Neural-network predictions (not calculations).

When amorphous La60Hf16Ta12Te12 oxide is calculated with ML-r2SCAN+rVV10 (remark: a learned potential made the glass), the mass density (ρ) is 6.84 g/cm3. We ran ML-r2SCAN+rVV10 on amorphous P3Te78Ge19 (remark: a learned potential made the glass) and found that its mass density (ρ) is 5.41 g/cm3. We ran ML-r2SCAN+rVV10 on amorphous Si70Mg16B14 oxynitride with 59% N (remark: a learned potential made the glass) and found that its mass density (ρ) is 2.75 g/cm3. We ran ML-r2SCAN+rVV10 on a-TiO2-La2O3-Nb2O5 (28.8 mol% La2O3 and 8.2 mol% Nb2O5, balance TiO2) (remark: a learned potential made the glass) and found that its mass density (ρ) is 5.18 g/cm3. We ran ML-r2SCAN on Al25Mg32Mo43 amorphous alloy (remark: a learned potential made the glass) and found that its mass density (ρ) is 5.22 g/cm3. We ran ML-r2SCAN+rVV10 on a-Si0.53Sr0.27P0.2OxNy (N/(N+O) = 0.38) (remark: a learned potential made the glass) and found that its mass density (ρ) is 3.28 g/cm3. When a-In2O3-Ga2O3-Al2O3-TiO2 (15.4 mol% Ga2O3, 7.7 mol% TiO2 and 6.7 mol% Al2O3, balance In2O3) is calculated with ML-r2SCAN+rVV10 (remark: a learned potential made the glass), the mass density (ρ) is 6.33 g/cm3. When Fe55Ni32Zr13 amorphous alloy is calculated with ML-r2SCAN (remark: a learned potential made the glass), the mass density (ρ) is 7.90 g/cm3.